Estimated by a model fitted to DFT

ML-predicted r2SCAN+rVV10 gives In (110) [I4/mmm] on top of CoAl (110) [Pm-3m] a work of separation of 2.2 J m⁻². ML-predicted r2SCAN+rVV10 gives Pd16S7 (110) [I-43m] on top of V2GaC (10-10) [P63/mmc] a work of separation of 2.3 J m⁻². ML-predicted r2SCAN+rVV10 gives VN (100) [Fm-3m] on top of WC (11-20) [P-6m2] a work of separation of 3.5 J m⁻². ML-predicted r2SCAN+rVV10 predicts that W (110) [Im-3m] on top of Rb2CaH4 (001) [I4/mmm] (remark: this method failed a lab check: work of separation) has a work of separation of 0.7 J m⁻². ML-predicted r2SCAN+rVV10 gives Pm-3n V3Si(100) on I4/mmm Ca4P2O(001) (remark: this method failed a lab check: work of separation) a work of separation of 2.3 J m⁻². ML-predicted r2SCAN+rVV10 predicts that YPd3 (100) [Pm-3m] on top of Ag2SO4 (001) [Fddd] (remark: this method failed a lab check: work of separation) has a work of separation of 2.2 J m⁻². ML-predicted r2SCAN+rVV10 predicts that Fm-3m HfC(100) on Pmmn RuB2(001) has a work of separation of 2.5 J m⁻². ML-predicted r2SCAN+rVV10 gives Fd-3m Ge(111) on R-3m RbLuSe2(0001) a work of separation of 0.4 J m⁻².